Surrogate-model predictions

1. 4H-SiC (P63mc), B_Si substitutional defect and the N_i defect side by side: ML-estimated HSE06 binding energy (positive if they attract) (B_Si(-1) + N_i(-1) → B_Si–N_i(-2)) 0.38 eV
2. monoclinic HfO2, complex of selenium replacing an oxygen atom and titanium at a hafnium site: surrogate HSE06 binding energy for Se_O(+4) + Ti_Hf(0) → Se_O–Ti_Hf(+4) 1.3 eV